The numbers that follow are not calculations or measurements: all are machine-learned estimates of what the specified method would give. Some random noise has been added.

According to ML-estimated r2SCAN, the relaxed adhesion energy (work per area to split the interface, minimized over which surface keeps the impurity) for Sb(0001) on Sr-ended SrMoO3(001) (cubic perovskite structure) with B impurities at 1.1e15 cm⁻² between them (remark: not checked against measurements) equals 0.5 J/m².
Modelling an interface holding 7.3e14 atoms/cm² of S between Mo(110) and SiO2(0001) (quartz structure) (remark: not checked against measurements) with ML-estimated r2SCAN, one finds that the interfacial work of separation (both surfaces relaxed, impurity retained by the one that binds it more strongly) is 0.1 J/m2.
If you need the work of separation for the Cu(111)/tugarinovite-type MoO2(010) junction incorporating Cr at an areal density of 2.5 nm^-2 (remark: this method has passed no lab check, and failed one on pairs that react), ML-estimated r2SCAN+rVV10 gives 1.25 J/m2.
ML-estimated r2SCAN predicts the work of separation after relaxation for rhenium diboride-type ReB2(11-20) coated with Os(0001), with 5.3 atoms/nm² of Ti at the boundary (remark: not checked against measurements) to be 3.86 J/m2.
Property: relaxed work of separation (cost per unit area of detaching the film, with the impurity on the more favourable face); system: Bi(0001) deposited over C at a dose of 1.2e15 cm^-2 on Al-ended V2AlC(0001) (211 MAX structure) (remark: this method has passed no lab check, and failed one on pairs that react); ML-estimated r2SCAN+rVV10 value: 0.5 J/m2.
The predicted relaxed separation work for rhombohedral MoB2-type MoB2(10-14) coated with In(101), with F at 3.2 atoms per nm² at the boundary (remark: not checked against measurements), using ML-estimated r2SCAN, is about 1.0 J/m².
For an interface holding an amount of Ti equivalent to 1/3 ML between Ag(111) and rutile-type TiO2(110) (remark: this method failed a lab check: a work of adhesion's change between two substrates), the ML-estimated r2SCAN+rVV10 relaxed work of separation is about 1.4 J/m².
Note on Mo-ended rhombohedral MoB2-type MoB2(0001) covered first with 0.71 ML of H and then with Au(111) (remark: this method has passed no lab check, and failed one on pairs that react): separation energy per unit area (after relaxation, impurity kept on the side that minimizes the energy) with ML-estimated r2SCAN+rVV10 is 2.7 J/m².
The ML-estimated r2SCAN+rVV10 data give the work of separation for W(110) deposited over 0.83 ML of F on TaN(110) (rock salt structure) (remark: this method has passed no lab check, and failed one on pairs that react) as 0.6 J/m².
According to ML-estimated r2SCAN, the relaxed separation work for Ir(111)/VN(001) (rock salt structure) with a sheet density of 1.2e15 F atoms per cm² between film and substrate (remark: not checked against measurements) equals 0.43 J/m².
